Estimated by a model fitted to DFT

ZrO2 [P42/nmc], Ba migration by the interstitial mechanism, tetragonal, charge +2 / estimated r2SCAN / diffusion barrier: 1.66 eV
C [Fd-3m], -1 state of mobile interstitial Nb, diamond-cubic / surrogate r2SCAN / activation energy for migration: 4.09 eV
germanium, Mg_Ge substitutional defect in the first coordination shell of substitutional P on the Ge site / surrogate HSE06 / E_B (neutral): 1.84 eV
BAs [F-43m], interstitial H in charge state +1, zinc-blende / ML-estimated r2SCAN / migration energy: 0.74 eV